Estimates, from a fitted model

Each compound, then its ML-estimated heat of formation [eV/atom]
Rb₂Te₅ [No. 63]: -0.56
Gd0.85Sb0.15CoO2.968: -2.48
indium telluride chloride: -0.80
SiH4KN3: -0.61
Sn₁.₀₃S₀.₀₁Te₀.₉₉: -0.31
Sr₃(VS₄)₂: -1.57
Si4Ca: -0.22
Rb₂CdBr₄ [No. 139]: -1.67
La₆PdSe₄O₉: -2.95
InCl3: -1.40
CsEuF₄: -3.78
Al₆Fe₂₃: -0.14
Ca₂AsHO₅: -2.45
N₇Ru₂: 0.60
Cs₂MoBr₆: -1.39
aluminium monotelluride: -0.52
CeTlF₄: -3.56
SiNi₇: -0.23
Na5Ti2F13: -3.34
GdIO [No. 129]: -2.95
ScFe₄Pd₁₀: -0.29
LuSeI: -1.82
CaSi₀.₇₂Ge₀.₂₈O₃ [No. 2]: -3.20
Cd₂HoI₇: -1.02
SrGa3Br11: -1.34
ScP₂: -1.05
Cs₂NaTbCl₆: -2.50
Bi₂Se₁.₉₂Te₁.₀₈: -0.24
ZrPt₂: -1.02
Pr₆Cu₂Re₃SiO₁₉: -2.78
Ca5Sn3: -0.71
AlAu₂: -0.34